Estimated by a model fitted to DFT

* I41/amd YSi2(001) on P4/nmm ThOTe(001): surrogate r2SCAN+rVV10 (remark: this method failed a lab check: work of separation) work of separation 0.66 J/m²
* Pm-3m Pd<sub>3</sub>Sn(110) on a F-43m ZnS(110) substrate: surrogate r2SCAN+rVV10 (remark: this method failed a lab check: work of separation) work of separation 1.51 J/m²
* Pnma LaBO<sub>3</sub>(100) on a P4<sub>2</sub>/mbc SeO<sub>2</sub>(100) substrate: surrogate r2SCAN+rVV10 work of separation 0.91 J/m²
* Pm-3m HfIr<sub>3</sub>(111) on a R-3m SnSb<sub>2</sub>Te<sub>4</sub>(0001) substrate: surrogate r2SCAN+rVV10 (remark: this method failed a lab check: work of separation) work of separation 1.87 J/m²
* Pbcn Mo<sub>2</sub>C(010) on a P4<sub>2</sub>/mnm CoF<sub>2</sub>(100) substrate: surrogate r2SCAN+rVV10 (remark: this method failed a lab check: work of separation) work of separation 1.9 J/m²
* P6/mmm ZrB<sub>2</sub>(10-11) on a Fm-3m CoSi<sub>2</sub>(110) substrate: surrogate r2SCAN+rVV10 work of separation 3.58 J/m²
* P6<sub>3</sub>mc MoN(11-20) on a P-4m2 Ga<sub>2</sub>AsP(100) [zincblende (110)] substrate: surrogate r2SCAN+rVV10 (remark: this method failed a lab check: work of separation) work of separation 1.88 J/m²
* Pm-3m TaIr3(100) on Pm-3m CoGa(110): surrogate r2SCAN+rVV10 work of separation 4.65 J/m²
* Al<sub>3</sub>Sc(111) coating on Mo-terminated Mo<sub>3</sub>Si(110): surrogate r2SCAN+rVV10 (remark: this method has passed no lab check, and failed one on pairs that react) work of separation 3.84 J/m²
* I4/mcm Zr<sub>2</sub>Ni(101) on a Pm-3n Nb<sub>3</sub>Au(100) substrate: surrogate r2SCAN+rVV10 work of separation 3.97 J/m²
* Pm-3m ScAl<sub>3</sub>(100) on an I4/mcm Ta<sub>2</sub>B(001) substrate: surrogate r2SCAN+rVV10 work of separation 4.2 J/m²
* P4/nmm SmSF(001) on C2/c SrAl4O7(110): surrogate r2SCAN+rVV10 work of separation 1.14 J/m²
* P4/nmm PbClF(001) on a F-43m ZnSe(110) substrate: surrogate r2SCAN+rVV10 work of separation 0.23 J/m²
* Im-3m Ta(100) on a P4<sub>2</sub>/mnm MgTa<sub>2</sub>O<sub>6</sub>(100) substrate: surrogate r2SCAN+rVV10 (remark: this method failed a lab check: work of separation) work of separation 2.06 J/m²
* Pbam Y<sub>4</sub>C<sub>5</sub>(100) on a R32 Ni<sub>3</sub>S<sub>2</sub>(10-11) substrate: surrogate r2SCAN+rVV10 work of separation 1.74 J/m²
* P4/nmm SrHCl(001) on Fm-3m SrTe(100): surrogate r2SCAN+rVV10 work of separation 0.24 J/m²
* R-3m PtCoO<sub>2</sub>(11-20) on a R-3m PdCoO<sub>2</sub>(01-12) substrate: surrogate r2SCAN+rVV10 work of separation 1.96 J/m²
* R-3m Ti<sub>8</sub>C<sub>5</sub>(01-15) on a F-43m CuI(110) substrate: surrogate r2SCAN+rVV10 (remark: this method failed a lab check: work of separation) work of separation 1.48 J/m²
* P-6m2 ZrTe(10-10) on I4/mmm In(001): surrogate r2SCAN+rVV10 work of separation 0.53 J/m²
* P42/mnm RuO2(101) on Fd-3m YRh2(111): surrogate r2SCAN+rVV10 work of separation 4 J/m²
* I4/m Ti<sub>4</sub>O<sub>5</sub>(001) on a P6<sub>3</sub>/mmc Co(0001) substrate: surrogate r2SCAN+rVV10 work of separation 3.16 J/m²
* P63/mcm Hf5Si3(0001) on Fm-3m BaF2(111): surrogate r2SCAN+rVV10 (remark: this method failed a lab check: work of separation) work of separation 1.56 J/m²
* F-43m AlP(110) on an I4mm BaSrTi<sub>2</sub>O<sub>6</sub>(110) [perovskite (100)] substrate: surrogate r2SCAN+rVV10 work of separation 1.2 J/m²
* Pm-3m Ti3AlN(100) on Fd-3m SrPd2(111): surrogate r2SCAN+rVV10 work of separation 2.14 J/m²
* Pm-3m YMg(100) on a Pnma CaSnO<sub>3</sub>(100) substrate: surrogate r2SCAN+rVV10 (remark: this method failed a lab check: work of separation) work of separation 3.84 J/m²
* P6/mmm AlB<sub>2</sub>(10-11) on a Fm-3m Pt(110) substrate: surrogate r2SCAN+rVV10 work of separation 4.56 J/m²
* cubic GeTe (111)/cubic Cs2PtCl6 (111): surrogate r2SCAN+rVV10 work of separation 0.25 J/m²
* Pnma SrZrO3(001) on P21/c XeF4(10-2): surrogate r2SCAN+rVV10 work of separation 2.81 J/m²
* Pm-3m TmTl(100) on a F-43m ZnTe(100) substrate: surrogate r2SCAN+rVV10 (remark: this method failed a lab check: work of separation) work of separation 2.01 J/m²
* P4/mmm TiAl(110) on a Pbam Ru<sub>5</sub>Si<sub>3</sub>(100) substrate: surrogate r2SCAN+rVV10 work of separation 4.8 J/m²
* P6<sub>3</sub>/mmc WB<sub>2</sub>(0001) on a P-3m1 MgBe<sub>2</sub>N<sub>2</sub>(0001) substrate: surrogate r2SCAN+rVV10 (remark: this method failed a lab check: work of separation) work of separation 4.08 J/m²
* Fm-3m RbCl(110) on R-3m YOF(0001): surrogate r2SCAN+rVV10 work of separation 0.28 J/m²